However they are worded, all statements below give machine-learned estimates of the named method's results, not calculations or measurements. Some random noise has been added.

The table lists the ML-estimated r2SCAN film-substrate work of separation (including relaxation, with the impurity remaining on the surface where it is more stable) for the NiAl(110)/HfN(001) (rock salt structure) interface with B impurities at 1.3e15 cm⁻² (remark: not checked against measurements) as about 2.2 J/m².
For a film of Co(0001) on TiN(110) (rock salt structure) with P at 0.42 monolayer coverage at the interface (remark: not checked against measurements), the relaxed work of adhesion at the ML-estimated r2SCAN level of theory is 2.0 J/m².
Within ML-estimated r2SCAN+rVV10, the relaxed separation energy per unit area for Ru(0001) in contact with baddeleyite-type ZrO2(-111) across an interface containing 11.3 atoms of F per square nanometre (remark: this method failed a lab check: a work of adhesion's change between two substrates) comes to about 1.6 J/m².
With exchange and correlation described by ML-estimated r2SCAN, the separation energy per unit area (after relaxation, impurity kept on the side that minimizes the energy) for Ta(110)/MoSi2(001) (molybdenum disilicide structure) with O at a dose of 1.2e15 cm^-2 between film and substrate (remark: not checked against measurements) is 1.54 J/m².
Estimated relaxed film-substrate work of separation for Au(111) on Ti-ended TiB2(0001) (aluminium diboride structure) with Cl at a dose of 7.2e14 cm^-2 trapped beneath the film (remark: this method has passed no lab check, and failed one on pairs that react) (ML-estimated r2SCAN+rVV10): 0.6 J/m².
The relaxed separation work for the Cr(110)/VC(001) (rock salt structure) interface after the addition of 11.7 atoms of C per square nanometre (remark: not checked against measurements), according to ML-estimated r2SCAN, is 2.1 J/m².
Result for Nb(110) on MgO(001) (rock salt structure) with a sheet density of 1.3e15 B atoms per cm² between them (remark: this method failed a lab check: a work of adhesion's change between two substrates), ML-estimated r2SCAN+rVV10 level, relaxed work of separation (cost per unit area of detaching the film, with the impurity on the more favourable face): 0.57 J/m2.
Applied to rock salt-type TiN(110) covered first with H at 0.50 monolayer coverage and then with W(110) (remark: this method has passed no lab check, and failed one on pairs that react), ML-estimated r2SCAN+rVV10 gives the work of separation after relaxation as about 2.7 J/m².
